* C6H4N3Cl (space group P-1): ML-r2SCAN+rVV10 formation enthalpy with spin-orbit coupling 0.02 eV/atom
* Pm-3m LaAlO3(110) on Cmcm YBO3(100): ML-r2SCAN+rVV10 with HSE06 band edges CBO (film − the substrate) -1.75 eV
* rhombohedral PdZn2Pt (space group No. 160): ML-r2SCAN minimum unscreened plasma frequency 6.17 eV
* hexagonal WS2 (space group No. 194), N at the S position: ML-HSE06 (remark: further charges may be stable) (1−/0) thermodynamic transition level below the conduction band edge 1.40 eV
* orthorhombic AlCsP4O12 (space group No. 60): ML-r2SCAN shifted to the HSE06 gap direct absorption edge (α = 10 μm⁻¹) 9.35 eV
* monoclinic Ti2CoC3 (space group No. 8): ML-r2SCAN J_s 0.037 T
* Nb4Fe2Ca (space group Fd-3m): ML-r2SCAN A_U 0.284
* CaGe(GaO3)2 (space group R-3), at 300 K: ML-r2SCAN 90% thermal conductivity accumulation frequency 201 cm^-1